Surrogate-model predictions

| compound | theory | remark | interfacial cleavage energy [J/m²] |
|---|---|---|---|
| Cu3Au(111) on NbO(110) (niobium monoxide structure) | estimated r2SCAN+rVV10 | this method has passed no lab check, and failed one on pairs that react | 2.99 |